Estimates, from a fitted model

For each compound: ML-estimated modulus of compression [GPa]; ML-estimated shear modulus G [GPa]; ML-estimated Debye temperature Θ_D [K]; ML-estimated Young modulus [GPa]
NiSr2SO6, 105, 44, 406, 110
Fe3Eu2Si3O12, 127, 55, 464, 140
FeCr5Ba3O16, 64, 30, 323, 76
La2BaSO7, 89, 39, 352, 100
Tb2GeO4, 113, 49, 357, 130
Nb2Cu4O9, 91, 44, 384, 120
GaCO3, 117, 60, 559, 150
Cd0.98Zn0.02B2H8 (space group P42nm, #102), 15.8, 7.1, 266, 18
Ga3Pd2Y, 118, 54, 327, 140
W2CrTaO8, 216, 110, 483, 270
Sr5Mg3, 18.4, 9, 196, 23
V2NaB3O10, 47.4, 32, 488, 80
Zn2BBrN2, 78, 33, 334, 90
GdGe12Ru4, 134, 70, 354, 170
cesium hexabromoselenate(IV) (Cs2SeBr6), 14.1, 7.1, 125, 18
MnAsAu, 81, 24, 188, 64
Ba3I5Cl, 22.9, 11, 149, 28
Au3Sc2, 124, 46, 243, 120
Ti0.97Zr0.03C0.91, 240, 190, 914, 450
Zn2O(MoO4), 68, 31, 358, 80
TeFeI, 22.0, 14, 161, 35
Mn2SeO4, 76, 30, 363, 76
Mn2.43Fe0.47Ca0.12Al1.98Si2.82Ge0.18O12, 179, 100, 718, 230
Nd0.3Sr1.7FeO4, 125, 59, 433, 150
ORu2P2, 175, 78, 390, 200
LiSi3Ni, 103, 53, 518, 140
Sb4.5Te2.5Mo3, 103, 59, 276, 140
ScGe3, 87, 52, 370, 130
Sr3Nd8Pd3SeO17, 125, 61, 370, 160
Ce2Sr, 16.8, 10, 134, 25
PtNi5In, 183, 67, 323, 190
NbSb, 132, 70, 341, 180